Fm-3m DyH2(110) on F-43m InP(110) by ML-r2SCAN+rVV10 with HSE06 band edges (remark: this method failed a lab check; 4f levels left out) → Ec − EF at the interface 0.2 eV
NbRu(101) on a CaO(100) substrate by ML-r2SCAN+rVV10 with HSE06 band edges (remark: this method failed a lab check) → Ec − EF at the interface 1.4 eV
ZrSiSe(001) on a monoclinic AlTaO4(001) substrate by ML-r2SCAN+rVV10 with HSE06 band edges (remark: this method failed a lab check) → Ec − EF at the interface 1.3 eV
Ni3Sn4(100) on a trigonal La2O3(0001) substrate by ML-r2SCAN+rVV10 with HSE06 band edges (remark: this method failed a lab check) → Ec − EF at the interface 2.0 eV
Sb2Te(0001) on a BaTe(100) substrate by ML-r2SCAN+rVV10 with HSE06 band edges (remark: this method failed a lab check) → Ec − EF at the interface 1.4 eV
Nb3B2(110) on a Cu3VS4(110) substrate by ML-r2SCAN+rVV10 with HSE06 band edges (remark: this method failed a lab check) → Ec − EF at the interface 0.6 eV
CoPt(100) on a MgSe2(100) substrate by ML-r2SCAN+rVV10 with HSE06 band edges (remark: this method failed a lab check) → Ec − EF at the interface 1.9 eV
P63/mmc C(0001) on P63mc GaN(0001)A, fit 3 by ML-r2SCAN+rVV10 with HSE06 band edges (remark: this method failed a lab check) → Ec − EF at the interface 0.1 eV
Sr3SnO(111) on an YOF(0001) substrate by ML-r2SCAN+rVV10 with HSE06 band edges (remark: this method failed a lab check) → Ec − EF at the interface 1.3 eV
Fm-3m Pt(111) on P-43m Cu3NbS4(100) by ML-r2SCAN+rVV10 with HSE06 band edges (remark: this method failed a lab check) → Ec − EF at the interface 1.2 eV
Bi(0001) on a Cu2ZnGeTe4(001) substrate by ML-r2SCAN+rVV10 with HSE06 band edges (remark: this method failed a lab check) → Ec − EF at the interface 0.0 eV
PtSn(10-10) on a Ca3PN(110) substrate by ML-r2SCAN+rVV10 with HSE06 band edges (remark: this method failed a lab check) → Ec − EF at the interface 1.2 eV